Rough figures, taken from calculations and perturbed at random

Compound & Symmetry & System & Theory & Remark & Result \\
\hline
4H-SiC & - & boron on the silicon site neighboring magnesium on the silicon site ($\mathrm{B_{Si}}$–$\mathrm{Mg_{Si}}$) & approximate HSE06 & B_Si–Mg_Si can rearrange into a lower defect & association energy for $\mathrm{B_{Si}}^{×}$ + $\mathrm{Mg_{Si}}^{•}$ → ($\mathrm{B_{Si}}$–$\mathrm{Mg_{Si}}$)$^{•}$ (energy released on pairing) 0.68 eV \\
fcc Rh & Fm$\bar{3}$m & diffusion of the $\mathrm{Nb_{Rh}}$-$\mathrm{Va_{Rh}}$ complex & approximate r2SCAN & - & three-dimensional migration energy 1.93 eV \\
wurtzite AlN & P63mc & Ge on Al's site next to Sc on Al's site & approximate HSE06 & some electrons of Ge_Al–Sc_Al(-2) may be the host's own & association energy for $\mathrm{Ge_{Al}}$′ + $\mathrm{Sc_{Al}}^{×}$ + e⁻ → ($\mathrm{Ge_{Al}}$–$\mathrm{Sc_{Al}}$)′′ (energy released on pairing) 0.26 eV \\
β-Si$_{3}$N$_{4}$ & - & phosphorus on the silicon site neighboring a hydrogen interstitial defect ($\mathrm{P_{Si}}$–$\mathrm{H_{i}}$) & approximate HSE06 & - & association energy for E$_{F}$ = E$_{v}$ + E$_{g}$/2 (energy released on pairing) 0.48 eV \\
monoclinic HfO$_{2}$ & - & calcium on the hafnium site neighboring nitrogen on the oxygen site ($\mathrm{Ca_{Hf}}$–$\mathrm{N_{O}}$) & approximate HSE06 & - & association energy for $\mathrm{Ca_{Hf}}$′′ + $\mathrm{N_{O}}^{••}$ → ($\mathrm{Ca_{Hf}}$–$\mathrm{N_{O}}$)$^{×}$ (energy released on pairing) 1.5 eV \\
β-Ga2O3 & C2/m & In on Ga's site next to Li on Ga's site & approximate HSE06 & the host may rearrange around In_Ga–Li_Ga(+2) & association energy for Fermi level at the host's own trapped hole's level (energy released on pairing) 0.36 eV \\
2H-MoS2 & P63/mmc & Nb on Mo's site next to a vacancy of Mo & approximate HSE06 & Nb_Mo–v_Mo(-3) may not be converged & (2-/3-) charge transition level above the VBM 1.12 eV \\
alpha-Al$_{2}$O$_{3}$ & R$\bar{3}$c & silicon on the aluminum site neighboring zinc on the aluminum site ($\mathrm{Si_{Al}}$–$\mathrm{Zn_{Al}}$) & approximate HSE06 & - & (2+/+) charge transition level above the VBM 0 eV \\
rutile SnO2 & P42/mnm & Nb on Sn's site next to a vacancy of Sn & approximate HSE06 & Nb_Sn–v_Sn(+1) can rearrange into a lower defect; the host may rearrange around Nb_Sn–v_Sn(+1); Nb_Sn–v_Sn can rearrange into a lower defect; v_Sn(0) can rearrange into a lower defect; the host may rearrange around v_Sn(0); v_Sn can rearrange into a lower defect & association energy for p-type limit, E$_{F}$ = E$_{v}$ (energy released on pairing) 1.99 eV \\
2H-WS2 & P63/mmc & C on S's site next to Re on W's site & approximate HSE06 & at or just beyond a band edge in HSE06 & (+/0) charge transition level below the CBM 1.14 eV \\
rhombohedral perovskite AlLaO$_{3}$ & - & fluorine on the oxygen site neighboring nitrogen on the oxygen site ($\mathrm{F_{O}}$–$\mathrm{N_{O}}$) & approximate HSE06 & the host may rearrange around F_O–N_O(+3); the host may rearrange around F_O–N_O(+2) & (3+/2+) charge transition level above the VBM 1.07 eV \\
wurtzite ZnO & P63mc & Ag on Zn's site next to Mg on Zn's site & approximate HSE06 & - & (0/-) charge transition level above the VBM 0.91 eV \\